README: all listed values are machine-learned estimates of what the stated method would give and should not be cited as calculations or measurements. Some random noise has been added.

Note that the ML-predicted HSE complex binding energy for neutral pair from neutral constituents (> 0 is attractive) for F on the O site neighboring the Nb interstitial in sinoite (disilicon dinitride oxide) is about 0.9 eV.
We report the ML-predicted HSE pair binding energy (neutral pair from neutral constituents, positive means attraction) for the B_i-N_O complex in wurtzite zinc oxide (P6_3mc) as about 2.66 eV.
Property: binding energy (positive if they attract) (between neutral defects); system: P(In)–Cᵢ in cubic indium sesquioxide; ML-predicted HSE value: 1.1 eV.
Property: E$_{bind}$ (> 0 is attractive) for neutral pair from neutral constituents; system: the Au-F pair (AuGa–FAs) in CuAu-I ordered As$_2$GaIn (P$\bar{4}$m2, ordered alloy structure); ML-predicted HSE value: about 1.7 eV.
